Properties predicted by machine learning for possibly hypothetical materials.

Y28.4La12.3Mg3.1O40.5N15.7 glass / ML-DFT-r2SCAN (remark: a learned potential made the glass) / predicted E_g including tail states: 2.51 eV